Machine-learning estimates, not calculations

monoclinic HfO2 (space group P21/c), W_Hf substitutional defect adjacent to a single Si atom replacing O; ML-HSE06 (remark: shallow levels aren't counted); +4/+2 level relative to the VBM: 2.27 eV
orthorhombic Si2N2O, nearest-neighbor pair of a N vacancy and Sb in place of one Si atom; ML-predicted HSE06 (remark: shallow levels aren't counted); position of the -2/-3 level above the VBM: 6.48 eV
baddeleyite (ZrO2), 1NN complex of W on the Zr sublattice with Si at a site normally held by Zr; ML-predicted HSE06 (remark: shallow levels aren't counted); location of ε(-1/-2) above the valence band edge: 4.81 eV
sapphire (Al2O3), Si_O substitutional defect adjacent to one Be atom in place of a host Al atom; surrogate HSE06 (remark: shallow levels aren't counted); ε(+5/+3) referenced to the valence band edge: 1.92 eV
crystalline InGaZnO4, with Ga and Zn ordered in rows, 1NN complex of Nb occupying one In site with Nb at a site normally held by Zn; surrogate HSE06 (remark: shallow levels aren't counted); transition level above valence band (+5/+4): 1.76 eV
4H-SiC (space group P63mc), one Ga atom in place of a host Si atom immediately neighbouring a single Te atom replacing Si; surrogate HSE06 (remark: shallow levels aren't counted); transition level above valence band (+1/0): 2.68 eV